Estimated by a model fitted to DFT

Crystal; Method; Remark; Result
Nb3Ge(111) with an Ir(111) overlayer; ML-estimated r2SCAN+rVV10; -; separation work 4.72 J/m^2
Pt3Sn(111) bonded to NbC(110) (rock salt structure); ML-estimated r2SCAN+rVV10; this method has passed no lab check, and failed one on pairs that react; ideal work of separation (W_sep) 3.83 J/m^2
Ga(001) with a CoGa3(111) overlayer; ML-estimated r2SCAN+rVV10; -; separation work 1.74 J/m^2
Pt(111) bonded to V-terminated SrVO3(001) (cubic perovskite structure); ML-estimated r2SCAN+rVV10; this method has passed no lab check, and failed one on pairs that react; ideal work of separation (W_sep) 1.6 J/m^2
InGaO3(0001) with a BaMoO4(101) overlayer; ML-estimated r2SCAN+rVV10; -; separation work 0.37 J/m^2
Ga(010) on Mo2B(101) (CuAl2 structure); ML-estimated r2SCAN+rVV10; this method has passed no lab check, and failed one on pairs that react; ideal work of separation (W_sep) 3.56 J/m^2
TlCl(110) with a TiO2(100) [P42/mnm] overlayer; ML-estimated r2SCAN+rVV10; -; separation work 0.37 J/m^2
CaZn2As2(10-11) with a Pt2Si(101) overlayer; ML-estimated r2SCAN+rVV10; this method failed a lab check: work of separation; separation work 1.42 J/m^2
HoN(100) with a TaSb2(20-1) overlayer; ML-estimated r2SCAN+rVV10; this method failed a lab check: work of separation; separation work 0.77 J/m^2
Li2Te(111) with a Fe3Si(110) overlayer; ML-estimated r2SCAN+rVV10; this method failed a lab check: work of separation; separation work 0.8 J/m^2
TiW(100) [bcc (100)] with an As(0001) overlayer; ML-estimated r2SCAN+rVV10; -; separation work 3.09 J/m^2
cubic CdS(100) with a Ba2CaWO6(001) overlayer; ML-estimated r2SCAN+rVV10; -; separation work 1.18 J/m^2
perovskite CaSnO3(001) with a bcc W(100) overlayer; ML-estimated r2SCAN+rVV10; this method failed a lab check: work of separation; separation work 3.73 J/m^2
Ag(111) bonded to HfGeO4(112) (scheelite structure); ML-estimated r2SCAN+rVV10; this method failed a lab check: a work of adhesion's change between two substrates; ideal work of separation (W_sep) 1.13 J/m^2
Gd2BiO2(001) with a Ta5Ge3(110) overlayer; ML-estimated r2SCAN+rVV10; -; separation work 2.94 J/m^2
F-43m ZnTe(110) on F-43m AlSb(100); ML-estimated r2SCAN+rVV10; -; separation work 0.72 J/m^2